Surrogate-model predictions

formula & method & work of interfacial separation [J m⁻²] \\
\hline
orthorhombic TlF(001)/rhombohedral NaRhO$_{2}$(0001) stack & ML-estimated r2SCAN+rVV10 & 0.78 \\
MgCu2-type ScNi$_{2}$(111)/face-centered cubic Rh(111) stack & ML-estimated r2SCAN+rVV10 & 4.76 \\